Cd₃Sn/amorphous HfO₂, interfacial oxygen 4.5 nm⁻² | ML-r²SCAN (remark: a learned potential made the glass; this method failed a lab check) | metal gate effective work function 4.76 eV
SiGe (59.375% Ge)/Ge heterojunction on a (001) Si₀.₅Ge₀.₅ substrate | ML-HSE06 + spin-orbit coupling (remark: this method failed a lab check) | conduction band step from the first layer to the second layer 0.17 eV
VNi₂Ga/Ge(001) interface | ML-r²SCAN | energy per unit interface area 0.63 J/m2
melt-quenched amorphous yttrium silicon aluminum oxide (Si/(Y+Si+Al) = 0.41, Al/(Y+Si+Al) = 0.1) | ML-r²SCAN (remark: a learned potential made the glass) | formation energy -3.39 eV per atom